Surrogate-model predictions

According to ML-r²SCAN+rVV10, trigonal GeO$_2$(10$\bar{1}$0) deposited on ZnAl$_2$O$_4$(111) has an interface separation energy of 2.68 J m-2. At the ML-r²SCAN+rVV10 level, a film of Zr(0001) on CaTiO$_3$(001) (remark: this method failed a lab check: a work of adhesion's change between two substrates) shows a work of interfacial separation per unit area of 2.39 J m-2. According to ML-r²SCAN+rVV10, Mo$_3$Ga(100) deposited on AuI(001) (remark: this method failed a lab check: work of separation) has an interface separation energy of 1.72 J m-2. At the ML-r²SCAN+rVV10 level, Zr$_3$Al$_3$C$_5$(0001) deposited on Ac(111) shows an interface separation energy of 2.25 J m-2. At the ML-r²SCAN+rVV10 level, Im-3m Li(100) on Pnma NiSi(001) shows an interface separation energy of 2.37 J m-2. According to ML-r²SCAN+rVV10, Pt$_2$Si(100) deposited on Fe$_3$Al$_2$Si$_4$(010) has an interface separation energy of 3.42 J m-2. According to ML-r²SCAN+rVV10, ZnSe(110) deposited on Ba$_3$As$_{14}$(010) has an interface separation energy of 0.51 J m-2. According to ML-r²SCAN+rVV10, Sr(111) on TiSi(001) (FeB structure) (remark: this method has passed no lab check, and failed one on pairs that react) has a work of interfacial separation per unit area of 1.52 J m-2. At the ML-r²SCAN+rVV10 level, ThGe(100) deposited on Mo$_5$Si$_3$(100) shows an interface separation energy of 3.1 J m-2. According to ML-r²SCAN+rVV10, Rb$_2$PtS$_2$(001) deposited on cubic ZnS(110) has an interface separation energy of 0.32 J m-2. At the ML-r²SCAN+rVV10 level, Al(100) deposited on BeO(10$\bar{1}$0) (remark: this method failed a lab check: work of separation) shows an interface separation energy of 0.66 J m-2. According to ML-r²SCAN+rVV10, Cmcm Nb2B3(010) on Pm-3m MgAu(110) has an interface separation energy of 2.85 J m-2. At the ML-r²SCAN+rVV10 level, Ni(111) on Al-ended LiAlO2(101) (γ-LiAlO2 structure) (remark: this method failed a lab check: a work of adhesion's change between two substrates) shows a work of interfacial separation per unit area of 1.58 J m-2. According to ML-r²SCAN+rVV10, trigonal GeO$_2$(10$\bar{1}$0) deposited on SrCu$_2$O$_2$(100) has an interface separation energy of 1.53 J m-2. According to ML-r²SCAN+rVV10, a film of Os(0001) on YAlO$_3$(010) (remark: this method failed a lab check: a work of adhesion's change between two substrates) has a work of interfacial separation per unit area of 2.16 J m-2. According to ML-r²SCAN+rVV10, TiGa$_3$(001) deposited on Er(0001) has an interface separation energy of 3.16 J m-2.